crystal	symmetry	system	method	remark	result
CoBa$_6$F	P1, No. 1	-	ML-r2SCAN+rVV10	-	free-carrier plasma frequency 1.04 eV
Ca$_4$Sb$_2$O$_9$	P2$_1$/c, No. 14	carbon-on-antimony substitution	ML-r2SCAN with HSE06 band edges	further charges may be stable	charge-state transition level (0/-1) referenced to the VBM 1.81 eV
RuCr$_2$(100) slab	Fd$\bar{3}$m, No. 227	-	ML-r2SCAN	-	vacuum work function 4.09 eV
YMnSi3Cl3O6	Cm	at 300 K	ML-r2SCAN+U	-	isotopically pure κ$_{ph}$ 1.43 W/mK
film of orthorhombic CuTe (001) on tetragonal CuAl$_2$ (211)	-	-	ML-r2SCAN+rVV10	this method failed a lab check	work of separation W$_{sep}$ 0.68 J/m2
PdS$_2$Ge$_2$	I4/mmm, No. 139	-	ML-r2SCAN	-	G-modulus 26.4 GPa
PtIrAg$_5$Zn$_5$Mg$_{12}$	Fmm2, No. 42	-	ML-r2SCAN	-	ΔE$_f$ -0.24 eV per atom
HfTl2ZnCr2Se8S	P-1	-	ML-r2SCAN+rVV10	-	predicted band gap 0.37 eV
1L-GeSe supported on Zr (0001)	-	-	ML-r2SCAN+rVV10 with HSE06 band edges	this method failed a lab check	barrier height Φ$_{Bn}$ 1.13 eV
Y$_{0.7}$Si$_{0.3}$O$_{1.65}$/Ge stack	-	-	ML-r2SCAN with hybrid band edges	a learned potential made the glass; this method failed a lab check	conduction-band offset ΔE$_c$ (Y$_{0.7}$Si$_{0.3}$O$_{1.65}$ minus Ge) 3.07 eV
As2O3	P21	at 300 K	ML-r2SCAN+U	-	isotopically pure κ$_{ph}$ 1.57 W/mK
silicon magnesium oxynitride glass (Mg/(Si+Mg) = 0.4, N/(N+O) = 0.6)	-	-	ML-r2SCAN+rVV10	a learned potential made the glass	ΔE$_f$ -1.84 eV per atom
SrSnO$_3$/PbHfO$_3$ heterojunction on Sr$_{0.5}$Pb$_{0.5}$HfO$_3$(001)	-	-	an ML model of a dielectric-dependent hybrid + SOC	this method failed a lab check	E$_v$(SrSnO$_3$) - E$_v$(PbHfO$_3$) -1.38 eV
Ge$_{0.47}$Sb$_{0.31}$Te$_{0.18}$Se$_{0.04}$ glass	-	-	ML-r2SCAN with HSE06's shift	a learned potential made the glass; this method failed a lab check	predicted band gap energy by the Tauc method 0.27 eV
Rb$_5$CsCl$_6$	C2/m, No. 12	-	ML-r2SCAN+rVV10	-	conduction-band effective mass 0.42 m0
Fe3TeSe2F21	C2/m	-	ML-HSE06	-	predicted band gap 2.60 eV
ScBe$_2$KF$_8$	C2/m, No. 12	-	ML-HSE06	-	predicted band gap 8.76 eV
Ti2MnAl3V3Tc	I-42m	-	ML-r2SCAN	-	free-carrier plasma frequency 1.65 eV
barium holmium tantalate (Ba$_2$HoTaO$_6$)	P2$_1$/c, No. 14	(010) face, from the bulk band edges	ML-r2SCAN	4f levels left out	VBM depth below vacuum 6.22 eV
Pt$_5$Hf$_4$Ag	P4/mmm, No. 123	-	ML-r2SCAN	-	G-modulus 55 GPa
Zn$_2$Te$_2$O$_5$Br$_2$	Pna2$_1$, No. 33	-	ML-r2SCAN	-	compression modulus 27.4 GPa
wurtzite-stannite copper magnesium tin sulfide	-	-	ML-r2SCAN	without LO-TO splitting	top zone-centre optical mode 371 cm-1
S$_{0.73}$Si$_{0.18}$Ag$_{0.09}$ glass	-	-	ML-r2SCAN	a learned potential made the glass	ε(0) 7.33
La4Sn3Ge	Pmm2	(111) surface	ML-r2SCAN	-	surface energy σ 0.76 J/m2